A fitted model's guesses for materials that may not exist:

Mg3Zn2Ga3 (Cmcm), (010) facet by ML-DFT-r2SCAN -> work function 3.92 eV
CaTiSiO5 (C2/c), Fe on Ti's site, in the growth that favours it most by ML-r²SCAN with HSE06 band edges (remark: further charges may be stable) -> formation energy with Fermi level in mid gap 0.63 eV
ZnCN2 (P21/c), (001) facet by ML-DFT-r2SCAN -> ionization energy 6.01 eV
Zn2La2NiTe2O12 (R-3) by ML-r²SCAN+U -> mean electron mass 0.47 m_e
SrNi2BiSb (P21/m) by ML-DFT-PBEsol -> bulk modulus 80 GPa
CuMn3O7 (P-1) by ML-r²SCAN+U -> bulk modulus 141 GPa
Sc4Ir3SO12 (P1) by ML-PBEsol+U -> static permittivity 20.3
AgSnSbSe3 (P21/m) by ML-r²SCAN+rVV10 (remark: without LO-TO splitting) -> top optical phonon 185 cm-1